Neither calculated nor measured, every value below is a machine-learned model's estimate of what the named method would find. Some random noise has been added.

The entry for the V_Y defect in Y2O3 (Ia-3) after capturing the Li interstitial records the ML-HSE06 neutral-pair binding energy as about 5.8 eV.
ML-HSE06 puts the pair binding strength (energy by which the neutral pair lies below its separate neutral constituents) for substitutional Ca with a single H interstitial as its nearest neighbour in germanium at 2.01 eV.
Turning to a single P atom replacing Ge placed at the Cu-on-Ge(110) interface (remark: an idealized interface), the ML-r2SCAN interfacial segregation energy (energy at the preferred interface site, taking the semiconductor interior as zero) amounts to about -1.0 eV.
The ML-HSE06 defect binding energy (pair and separate parts all uncharged, positive means bound) for Fe at an interstitial site immediately neighbouring substitutional As in Si (Fd-3m) is 0.3 eV.
